ML estimates for possibly hypothetical materials

Crystal & Method & Schottky barrier Φ$_n$ [eV] \\
\hline
Cu(111) on a LiCl(110) substrate & ML-r2SCAN+rVV10 with HSE06 band edges & 3.91 \\
Ir(111) on Sn-ended CaSnO3(010) (orthorhombic perovskite structure) & ML-r2SCAN+rVV10 with HSE06 band edges & 1.80 \\